Estimates, from a fitted model

Each compound, then its ML-estimated Poisson's ratio
Rh15Ge26: 0.30
Hf2Nb8AlB9: 0.20
Fe4O: 0.38
OsAu5: 0.40
Cs2KH3O3: 0.30
Zr2Tb2SbAgS9: 0.30
W0.95Cr0.05C1.007: 0.20
TaSiTe2: 0.26